Approximate values from a learned model for materials that may not exist (not calculations).

compound  space group  case  theory  result
WMo3Te2Se6  P-6m2  -  ML-r2SCAN+rVV10  hole effective mass mh* 1.1 m0
Na3InSiS5  P3  -  ML-r2SCAN  G-modulus 13 GPa
KAsO3  Fd-3m  at 300 K  ML-r2SCAN  isotopically pure lattice thermal conductivity 5 W/(m K)
BaPdAl4  Cmcm  -  ML-r2SCAN  plasma energy 4.5 eV